| Crystal | Space group | Method | Elastic tensor component C66 [GPa] |
|---|---|---|---|
| Y₄CoMg₈ | Pmm2 | ML-r2SCAN meta-GGA | 32.6 |
| Sr₆Mg₁₁Al₃In₁₈ | Cmmm | ML-r2SCAN meta-GGA | 25.5 |
| Y₃Cu₃V₈ | Immm | ML-r2SCAN meta-GGA | 43.5 |
| TiV₅C₆ | C2/m | ML-r2SCAN meta-GGA | 218.3 |
| RhPtBe₄ | F222 | ML-r2SCAN meta-GGA | 104.1 |
| YPd₂As₂ | I4/mmm | ML-r2SCAN meta-GGA | 20.0 |
| Ca₂Pt₈P | Amm2 | ML-r2SCAN meta-GGA | 62.9 |
| ZrTi₄H₅ | I4/m | ML-r2SCAN meta-GGA | 51.1 |
| SrHCl | P4/nmm | ML-r2SCAN meta-GGA | 28.7 |
| Ba₃PdS₂ | Immm | ML-r2SCAN+rVV10 | 18.3 |
| LaY₂MgSn | I4mm | ML-r2SCAN meta-GGA | 40.4 |
| CaSrBiFeO6 | Pc | ML-r2SCAN+U | 72.6 |